Machine-learning estimates, not calculations

surrogate r2SCAN+rVV10 gives K2MgH4(001) (I4/mmm) deposited on ScPO4(110) (I4_1/amd) a work of interfacial separation of 0.35 J m-2.

surrogate r2SCAN+rVV10 predicts that Bi2Ru2O7(111) (Fd-3m) deposited on CaPtO3(010) (Cmcm) (remark: this method failed a lab check: work of separation) has a work of interfacial separation of 2.15 J m-2.

surrogate r2SCAN+rVV10 gives Cd(0001) (P6_3/mmc) deposited on Bi3Se4(0001) (R-3m) a work of interfacial separation of 0.4 J m-2.

surrogate r2SCAN+rVV10 predicts that Pt2Te3(0001) (R-3m) deposited on Ta4N5(001) (I4/m) has a work of interfacial separation of 1.03 J m-2.

surrogate r2SCAN+rVV10 gives Mo3Ge(100) (Pm-3n) deposited on SrZn2P2(0001) (P-3m1) (remark: this method failed a lab check: work of separation) a work of interfacial separation of 2.33 J m-2.

surrogate r2SCAN+rVV10 gives Fm-3m Co2MnSi(111) on P63/mmc BN(0001) (remark: this method failed a lab check: work of separation) a work of interfacial separation of 0.71 J m-2.

surrogate r2SCAN+rVV10 gives V8N(100) (P4_2/mnm) deposited on TaB2(10-12) (P6/mmm) a work of interfacial separation of 5.12 J m-2.

surrogate r2SCAN+rVV10 predicts that Ta2C(0001) (P-3m1) deposited on ZnF2(100) (P4_2/mnm) (remark: this method failed a lab check: work of separation) has a work of interfacial separation of 2.49 J m-2.

surrogate r2SCAN+rVV10 gives R-3m LiPb(10-11) on C2/m CoGe(110) a work of interfacial separation of 1.78 J m-2.

surrogate r2SCAN+rVV10 gives CuInSe2(110) (I-42d) deposited on BaMgF4(010) (Cmc2_1) a work of interfacial separation of 0.52 J m-2.

surrogate r2SCAN+rVV10 gives Pd20Te7(01-12) (R-3) deposited on LaSF(001) (P4/nmm) (remark: this method failed a lab check: work of separation) a work of interfacial separation of 0.99 J m-2.

surrogate r2SCAN+rVV10 predicts that P6/mmm HfB2(11-20) on Cmc21 Bi2GeO5(100) (remark: this method failed a lab check: work of separation) has a work of interfacial separation of 3.16 J m-2.